Machine-learning estimates, not calculations

When C(i) [-2] in zinc-blende GaAs is calculated with estimated r2SCAN, the hopping barrier for long-range diffusion is 1.02 eV.
We ran ML-predicted HSE06 on Ta on Hf's site next to interstitial Co in monoclinic HfO2 and found that its complex binding energy with E_F at the conduction band's bottom is 0.32 eV.
We ran ML-predicted HSE06 on P substituting for Ga paired with Ca occupying one Ga site at nearest-neighbour distance in wurtzite GaN and found that its pair binding energy at total charge +1 is 1.31 eV.
We ran estimated HSE06 on the nearest-neighbour pair of Ge substituting for Zr and C on the Zr sublattice in monoclinic ZrO2 (remark: shallow levels aren't counted) and found that its +1/0 thermodynamic level (from VBM) is 0.9 eV.
When the Ga_La-Sc_La complex in hexagonal La2O3 is calculated with ML-estimated HSE06, the binding energy for Ga_La(-2) + Sc_La(0) → Ga_La–Sc_La(-2) is 0.19 eV.
When the first-neighbour pair formed by one Mo atom in place of a host W atom and substitutional C on the Se site in bulk 2H-WSe2 is calculated with surrogate HSE06, the binding energy (Fermi level at the conduction band's bottom) is -0.16 eV.
We ran ML-estimated HSE06 on the N_C-Na_Si pair in 4H-SiC (space group P63mc) (remark: shallow levels aren't counted) and found that its energy of the +1/0 transition above the valence band top is 0.28 eV.
When a Ni_i interstitial beside an extra, interstitial H atom in anatase TiO2 is calculated with estimated HSE06, the binding energy of the +2 complex is -0.06 eV.
We ran ML-estimated r2SCAN on Nb on C moving with a neighbouring V_C in TaC (rock-salt) and found that its energy barrier for diffusion (excluding formation) is 4.11 eV.
When Pd_int(0) in zinc-blende GaP is calculated with surrogate r2SCAN, the migration enthalpy is 0.47 eV.
We ran ML-predicted HSE06 on N on O's site next to Y on Si's site in orthorhombic Si2N2O (remark: shallow levels aren't counted) and found that its charge transition level (-1/-2) below the conduction band minimum is 3.11 eV.
When migration of interstitial N in SnO (space group P4/nmm) (tetragonal, charge 0) is calculated with ML-estimated r2SCAN, the migration barrier is 1.13 eV.
When In on Ga's site next to Sb on Ga's site in β-Ga2O3 is calculated with ML-predicted HSE06, the binding energy (positive if they attract) (In_Ga(0) + Sb_Ga(+2) → In_Ga–Sb_Ga(+2)) is -0.01 eV.
When Au_Ti + V_Ti complex in TiSi2 (space group Fddd) (C54) is calculated with estimated r2SCAN, the hopping barrier for long-range diffusion is 4.57 eV.
When the complex formed by a C interstitial and a vanadium interstitial in silicon is calculated with ML-HSE06 (remark: shallow levels aren't counted), the (0/-) thermodynamic transition level below the conduction band edge is 0.08 eV.
We ran estimated HSE06 on interstitial Pd atoms in the +1 charge state in BeO (wurtzite) and found that its migration barrier is 0.78 eV.